Crystal & Space group & Theory & Reflectance (650 nm) [%] \\
\hline
InNi2Pt2Sb & P4mm & ML-DFT-r2SCAN & 58.2 \\
BiZr2 & I4/mmm & ML-DFT-r2SCAN & 52.9 \\
CoInTl2Y & P4/nmm & ML-DFT-r2SCAN & 60.9 \\
Au5Pt3 & Cmmm & ML-DFT-r2SCAN & 64.1 \\
P2RuSc6 & P-62m & ML-DFT-r2SCAN & 46.8 \\
CuHfInZn & F-43m & ML-DFT-r2SCAN & 50.9 \\
P2Rh5Sn2Zn & P4/mbm & ML-DFT-r2SCAN & 53.5 \\
Mn2V3Ag2Pd9 & P4/nmm & ML-DFT-r2SCAN & 61.2 \\
Al2Ca3GeSi2Ta4 & I41md & ML-DFT-r2SCAN & 47.6 \\
HfNi2Pd5 & Pbam & ML-DFT-r2SCAN & 59.8 \\
Ag2Ni5Zn & I4/mmm & ML-DFT-r2SCAN & 67.2 \\
AlInV6 & Pm-3 & ML-DFT-r2SCAN & 54.8 \\
Ga4Pb2Pd3 & C2/m & ML-DFT-r2SCAN & 67.4 \\
Al12Au7Ta8V7 & Cmcm & ML-DFT-r2SCAN & 56.1 \\
Ag6Mo3Nb6S22 & P-62m & ML-DFT-r2SCAN & 32.8 \\
Ca2Cu3PdSi4 & P-42m & ML-DFT-r2SCAN & 69.3 \\
Al4Pt3RhSc2 & P-4m2 & ML-DFT-r2SCAN & 57.3 \\
Au8CaGa6La2 & Fm-3m & ML-DFT-r2SCAN & 69.1 \\
HfPPt & P-62m & ML-DFT-r2SCAN & 45.1 \\
Mg4Ge2Sn3 & P-1 & ML-DFT-r2SCAN & 66.9 \\
HfNiSc & P4/mmm & ML-DFT-r2SCAN & 51.5 \\
Ba2Ga2Pd & P4/mmm & ML-DFT-r2SCAN & 56.4 \\
Cu4GeLi4SiSn & R-3m & ML-DFT-r2SCAN & 68.4 \\
BP2Zn & Cmcm & ML-DFT-r2SCAN & 31.1 \\